- triclinic FrCs3K16Rb12Br32 (P-1), K vacancy, in the growth that favours it most: ML-r2SCAN+rVV10 with HSE06 band edges (remark: further charges may be stable) E_form (EF at midgap) 0.2 eV